Machine-learning estimates, not calculations

compound	functional	remark	work of interfacial separation [J/m²]
MgCl2(0001)/Li2PdO2(001) junction	ML-r2SCAN+rVV10	-	0.17
Ru2Si(001)/Pt2Si(101) junction	ML-r2SCAN+rVV10	-	3.13
CaAg(010)/Nb3Si2(111) junction	ML-r2SCAN+rVV10	-	2
WN(0001)/SrO(100) junction	ML-r2SCAN+rVV10	this method failed a lab check: work of separation	1.51
TiC(100)/GeSb2Te4(0001) junction	ML-r2SCAN+rVV10	this method failed a lab check: work of separation	0.45
TiGe2(001)/Y5Si3(0001) junction	ML-r2SCAN+rVV10	-	2.3
BaMoO3(100)/Bi2O2Se(103) junction	ML-r2SCAN+rVV10	this method failed a lab check: work of separation	1.56
P-3m1 CaI2(0001) on P63/mmc SrAgP(0001)	ML-r2SCAN+rVV10	-	0.39